# ML estimates (not simulated directly)

At the ML-r2SCAN+rVV10 level, amorphous In77W12Sn6Hf5 oxide (remark: a learned potential made the glass) shows a material density of 7.08 g cm⁻³.
At the ML-r2SCAN+rVV10 with HSE06 band edges level, a RuAl(110)/GeSb2Te4(0001) stack (remark: this method failed a lab check) shows an n-type barrier height of 0.02 eV.
According to ML-r²SCAN, the strontium hafnium oxide Sr3Hf2O7 (Ccce, no. 68) has an optical dielectric constant calculated with r2SCAN of 3.88.
At the ML-r²SCAN level, the dysprosium manganese iron silicide DyMn4FeSi3 (I4_1/amd, no. 141) (remark: 4f levels left out) shows a predicted band-gap energy of 0.00 eV.